ML-r2SCAN predicts that Ga3Ge2 (space group C2/m) has an interband ε2 (3 eV) of 23.0.
ML-r2SCAN gives AuFeLa (space group Imma) an estimated band gap with spin-orbit coupling of 0.00 eV.